| crystal | space group | method | bulk modulus [GPa] |
|---|---|---|---|
| monoclinic Mo2Si3O10(TeO3)2 | C2/c | ML-r2SCAN+rVV10 | 43 |
| rhombohedral Zn4PdO6 | R-3c | ML-r²SCAN | 167 |
| triclinic Ca8MnGe7O24 | P-1 | ML-r²SCAN | 192 |
| monoclinic Cu3Ni3As4O12 | P2_1/c | ML-r2SCAN+U+rVV10 | 86 |
| tetragonal TmRu2Si2 | I4/mmm | ML-r²SCAN | 166 |
| rhombohedral Ge2ZrO3 | R-3m | ML-r²SCAN | 102 |
| Sc5Tl5Te6S4O40 | P63mc | ML-r²SCAN | 64 |
| monoclinic SrCaAl10Ir2Pd2 | C2 | ML-r²SCAN | 99 |
| tetragonal Sc2InN3 | P4/nmm | ML-r²SCAN | 177 |
| orthorhombic YZr2As | Cmcm | ML-r²SCAN | 91 |
| Cs4Ti7Cr2FeO20 | P-1 | ML-r2SCAN+U | 58 |
| tetragonal Zn8NiAg2Sn3 | P4/mmm | ML-r²SCAN | 79 |